Machine-learning estimates, not calculations

P63/mmc TaS2(0001) on P-3m1 Ag2F(01-11) by estimated r2SCAN+rVV10 -> work of separation 0.94 J/m²
film of Fm-3m LaP(100) on I-43m Li3NbO4(100) by estimated r2SCAN+rVV10 -> work of separation 0.57 J/m²
film of Pbcn Mo2C(101) on Pnma GeSe(100) by estimated r2SCAN+rVV10 (remark: this method failed a lab check: work of separation) -> work of separation 2.12 J/m²
film of P4_2/mnm Ti2N(110) on P6_3mc CdSe(11-20) by estimated r2SCAN+rVV10 (remark: this method failed a lab check: work of separation) -> work of separation 2.49 J/m²
film of I-4 Cu2ZnSnS4(001) on P-4m2 Ga2AsP(001) [zincblende (100)] by estimated r2SCAN+rVV10 -> work of separation 1.7 J/m²
Pnnm FeSe2(101) on F-43m InP(110) by estimated r2SCAN+rVV10 -> work of separation 0.87 J/m²
film of Pnma Ir2Si(001) on Pm-3m NbRh3(100) by estimated r2SCAN+rVV10 -> work of separation 4.69 J/m²
Ni2Si(210) with a Ni(001) overlayer by estimated r2SCAN+rVV10 (remark: this method has passed no lab check, and failed one on pairs that react) -> work of separation 4.3 J/m²